Estimated by a model fitted to DFT

| crystal | theory | remark | work of separation [J/m²] |
|---|---|---|---|
| I-4 Cu2ZnSnS4(100) on I41/a SrMoO4(001) | ML-estimated r2SCAN+rVV10 | - | 0.45 |
| Pr(0001) (P6₃/mmc)/CaMg₂Bi₂(0001) (P3̄m1) interface | ML-estimated r2SCAN+rVV10 | this method failed a lab check: work of separation | 1.47 |
| Pnma Cr3C(001) on Im-3m Ta(100) | ML-estimated r2SCAN+rVV10 | - | 5.26 |
| Pmmn Ag3Sn(001) on P4/nmm ZrSiS(001) | ML-estimated r2SCAN+rVV10 | - | 0.64 |
| ScAl₃(100) (Pm3̄m)/Ti(101̄0) (P6₃/mmc) interface | ML-estimated r2SCAN+rVV10 | - | 3.76 |
| I4/mmm Ba4Sb2O(101) on Fddd SrN6(011) | ML-estimated r2SCAN+rVV10 | - | 0.44 |
| Bi₂Ir₂O₇(110) (Fd3̄m)/YRh₂(110) (Fd3̄m) interface | ML-estimated r2SCAN+rVV10 | - | 3.24 |
| V₂AlC(0001) (P6₃/mmc)/ZrSi(001) (Cmcm) interface | ML-estimated r2SCAN+rVV10 | - | 4.14 |
| Pnma Cr3C2(001) on F-43m AlAs(100) | ML-estimated r2SCAN+rVV10 | this method failed a lab check: work of separation | 2.71 |
| CuAl₂(101) (I4/mcm)/FeP₂(010) (Pnnm) interface | ML-estimated r2SCAN+rVV10 | this method failed a lab check: work of separation | 2.11 |
| AlB₂(0001) (P6/mmm)/RhTe(101̄0) (P6₃/mmc) interface | ML-estimated r2SCAN+rVV10 | - | 2.24 |
| Zr₉S₂(001) (I4₁/amd)/Ca₃PN(100) (Pm3̄m) interface | ML-estimated r2SCAN+rVV10 | this method failed a lab check: work of separation | 2.16 |
| Pt₂B(0001) (P6₃/mmc)/CaSe(100) (Fm3̄m) interface | ML-estimated r2SCAN+rVV10 | this method failed a lab check: work of separation | 1.28 |
| Sn(110) (I4₁/amd)/Co₂Si(001) (Pnma) interface | ML-estimated r2SCAN+rVV10 | - | 2.6 |
| NbB(010) (Cmcm)/SiO₂(101̄0) (P3₂21) interface | ML-estimated r2SCAN+rVV10 | this method failed a lab check: work of separation | 3.58 |
| Pm-3n V3Sb(110) on F-43m GaAs(110) | ML-estimated r2SCAN+rVV10 | this method failed a lab check: work of separation | 3.62 |